Estimates, from a fitted model

For each compound: ML-estimated band gap [eV]; ML-estimated bulk modulus K [GPa]; ML-estimated hardness [GPa]; ML-estimated electronic permittivity
LuGa7O12 4.93 187 13.5 3.58
Rb1.94K0.06SrP2O7 (space group #15) 7.00 43.4 2.68 2.45
BeCd3Te4 2.00 46.8 1.29 7.1
PtO1.7Te0.3 1.64 146 7.8 8.4
Tl0.8Rb0.2Cl 3.58 18.2 0.236 3.90
Sc0.25V0.75O2 1.43 78 8.2 4.41
SnCd7P4Cl6 2.15 41.0 1.87 5.9
Gd1.92Sm0.08Ir2O7 0.64 193 11.2 7.3
Hg3PSe4Cl 2.29 30.5 0.96 7.2
Na2CdSe2 2.33 30.5 0.79 4.87
BiOBr0.84Cl0.16 2.75 45.2 1.20 6.2
Nb0.3Ru0.7O2 0.63 250 13.5 12.8
SbSe0.3Br0.7 1.21 24.3 0.87 9.9
GdPSe 0.99 82 4.23 12.4
Y2Ge2Se7 1.64 40.7 2.44 6.9
Cu1.9Na0.1NiSnSe4 (space group #82) 1.04 58 2.29 12.3
Ba3SbP 1.00 30.7 1.84 9.3
BaPrAgS3 2.45 53 2.25 6.0
Ga0.54In8.46AgTe14 0.79 27.3 1.52 9.1
LiMgNdO3 5.52 122 7.7 3.80
SrTe0.9O0.1 3.34 39.3 1.52 5.4
YBiSbO4F (space group #123) 2.43 89 4.11 5.0
BiCl0.8Br0.2O 3.08 53 1.25 5.9
As0.96P0.04 0.71 35.1 1.75 15.0
InSb0.38P0.62 0.65 60 3.72 12.0
Rb0.88Cs0.12InS2 3.25 25.2 1.26 4.07
AgGa0.4In0.6Se2 1.47 47.5 1.67 7.1
CeP0.25Te0.75O4 3.20 106 6.6 3.56
Ag2CdZr0.25Ge0.75S4 2.22 55 1.94 5.9
NaTaV2O8 2.65 54 5.3 3.96
Zr2Te4Br2S3.52O7.48 2.62 29.0 2.37 5.1
Li6OCl4 7.24 39.4 1.05 2.70